According to ML-HSE06 hybrid DFT, Cr4CdCuS8 (space group F-43m) has an estimated electronic band gap of 0.00 eV.
At the ML-HSE06+SOC level, the junction between GaSb and ZnCdSe (Zn fraction 0.5625) on a (001) GaAs0.375Sb0.625 substrate (remark: this method failed a lab check) shows a valence band discontinuity ΔEv (positive if higher in GaSb) of 1.59 eV.
According to ML-r2SCAN meta-GGA, molybdenum-cobalt-nitrogen glass (69 at.% Mo, 13 at.% Co and 18 at.% N) (remark: a learned potential made the glass) has a density of 9.46 g/cc.
According to ML-r2SCAN meta-GGA, the Ru2Ge3 (111) surface (space group Pmmm) has an electron work function of 4.61 eV.